Output of a DFT surrogate.

At the ML-r²SCAN level, a film of ZnSi on amorphous HfO$_{2}$ (remark: a learned potential made the glass) shows an ideal work of separation with unrelaxed surfaces of 1.5 J/m2.
According to ML-r²SCAN, the neutral point defect $\mathrm{V_{Au}}$ in AuY$_{2}$Te in Cmcm (under gold-rich conditions) has a ΔE$_{f}$ of 2.5 eV.